- Mg3NbGa8Ag (space group C2/m, No. 12): ML-r2SCAN unscreened plasma frequency 4.2 eV
- GaV2Te4 (space group C2/m, No. 12): ML-r²SCAN+rVV10 unscreened plasma frequency 1.7 eV
- La3CrC4 (space group Immm, No. 71): ML-r2SCAN unscreened plasma frequency 1.9 eV
- Sr3PdPt8 (space group R-3m, No. 166): ML-r2SCAN r2SCAN plasma frequency 3.4 eV
- In4Ru3Zn (space group Pmmm, No. 47): ML-r2SCAN unscreened plasma frequency 3.8 eV
- W2MnFe5B2 (space group P4/mbm, No. 127): ML-r2SCAN unscreened plasma frequency 2.4 eV
- Fe2Zn2C (space group P-3m1, No. 164): ML-r2SCAN unscreened plasma frequency 3.8 eV
- Cu5ZnSi (space group Cmcm): ML-r2SCAN unscreened plasma frequency 6.3 eV
- Nb3Ir (space group P4/mmm, No. 123): ML-r2SCAN unscreened plasma frequency 5.2 eV
- Ca7Zn2Bi2As4Au (space group Pmmn, No. 59): ML-r²SCAN+rVV10 unscreened plasma frequency 2.5 eV
- Ag5Al3 (space group Fmm2, No. 42): ML-r2SCAN unscreened plasma frequency 6.8 eV
- Ca5Ir5Si2 (space group C2/m, No. 12): ML-r2SCAN unscreened plasma frequency 2.7 eV
- Ti2AlSn3 (space group Amm2): ML-r2SCAN unscreened plasma frequency 2.8 eV
- Li3Ni2 (space group R-3m): ML-r2SCAN r2SCAN plasma frequency 4.6 eV
- Pt2PdAl (space group P4/mmm): ML-r2SCAN unscreened plasma frequency 5.2 eV
- GeSbPSe (space group P-31m): ML-r²SCAN+rVV10 unscreened plasma frequency 1.5 eV